Read every value below as a machine-learned estimate of what the stated method would give, not as a calculation or measurement. Some random noise has been added.

The ML-r2SCAN value of the solute segregation energy (energy with the dopant at its preferred interface site less that with it in the semiconductor) for the Co_i defect at the plane of contact between V and Si(110) (remark: an idealized interface) is about -1.6 eV.
ML-r2SCAN | an interstitial Ni atom at an interface site in the CoSi (FeSi type)/Si(111) stack (remark: an idealized interface) | interfacial segregation energy | about -1.31 eV
In ML-r2SCAN, the dopant segregation energy (positive if the dopant prefers the semiconductor interior to every interface site) associated with the B_Si substitutional defect at the junction of Ca and Si(001) (remark: an idealized interface) is -0.82 eV.
Method: ML-r2SCAN; property: segregation energy (energy change on moving the dopant from inside the semiconductor to its most stable interface site); structure: the Pd interstitial located at the Si(111)/VCoSi boundary (remark: an idealized interface); value: -1.8 eV.
Entry for an interface between BaGe and Si(111) containing the S_Si substitutional defect (remark: an idealized interface): ML-r2SCAN segregation energy (minimum dopant energy over interface sites minus its energy within the semiconductor) = -3.79 eV.
In this work, the dopant segregation energy (positive if the dopant prefers the semiconductor interior to every interface site) for the PdGe (MnP type)/Si(111) interface with the Bi-on-Si substitution (remark: an idealized interface) at the ML-r2SCAN level is about -0.9 eV.
According to ML-r2SCAN, the bulk-to-interface transfer energy (dopant energy at the best interface site minus that in the semiconductor) for the Fe interstitial at the buried interface of amorphous SrO-covered SiGe(001) (remark: an idealized interface; a learned potential made the glass) equals about 0.33 eV.
Note on an interstitial Li atom at the plane of contact between amorphous Zr0.9Y0.1O1.95 and Si(001) (remark: an idealized interface; a learned potential made the glass): interfacial dopant segregation energy with ML-r2SCAN is about -2.2 eV.
The entry for As on the Ge sublattice where YSi meets Ge(110) (remark: an idealized interface) records the ML-r2SCAN segregation energy per dopant atom as -1.47 eV.
If ML-r2SCAN is used for the NbGe2/Si(111) interface with the Ru_i defect (remark: an idealized interface), the resulting energy of segregation (dopant at the optimal interface site minus dopant in the semiconductor) is about -2.42 eV.
For a single Cl interstitial located at the Si(001)/YIr boundary (remark: an idealized interface), ML-r2SCAN gives the dopant segregation energy (positive if the dopant prefers the semiconductor interior to every interface site) as about -3.5 eV.
What does ML-r2SCAN give for the segregation energy per atom (most stable interface position minus a position inside the semiconductor) of H at an interstitial site at the interface that Ge(110) forms with Gd3Si5 (AlB2 type with ordered vacancies) (remark: an idealized interface)? about -2.2 eV.
The dopant segregation energy for Al substituting for Si at the interface between NbH2 (relaxed from COD 9009022) and Si(110) (remark: an idealized interface), according to ML-r2SCAN, is -0.99 eV.
The ML-r2SCAN value of the segregation energy (best interface site versus semiconductor bulk, negative values favour pile-up) for B occupying one Si site at the Si(110) face beneath a layer of LaIr2 (remark: an idealized interface) is about -0.64 eV.
With exchange and correlation described by ML-r2SCAN, the best-site segregation energy (interface minus semiconductor interior) for a single O interstitial at the boundary between Si(110) and a film of Y2Au (remark: an idealized interface) is about -1.78 eV.
The value we adopt for the ML-r2SCAN segregation energy per atom (most stable interface position minus a position inside the semiconductor) of an extra Pd atom between lattice sites at the interface of SiGe(110) with an overlayer of YPb2 (remark: an idealized interface) is -2.55 eV.
The predicted segregation energy (final minus initial energy as the dopant leaves the semiconductor interior for the best interface site) for the Sc interstitial located at the Si(111)/Pd (fcc) boundary (remark: an idealized interface), using ML-r2SCAN, is about -2.7 eV.
In the ML-r2SCAN description of a single Cl interstitial at the interface of NbSi2 on SiGe(110) (remark: an idealized interface), the interfacial segregation energy (energy at the preferred interface site, taking the semiconductor interior as zero) is -3.47 eV.
